## Cu3MgCoGeO6 (space group C2), (11-1) surface
ML-DFT-r2SCAN results
ionization potential: 4.80 eV

## CMnGeO4(0 0 1) surface (space group No. 91)
ML-r²SCAN+U+rVV10 results
ionization potential: 5.85 eV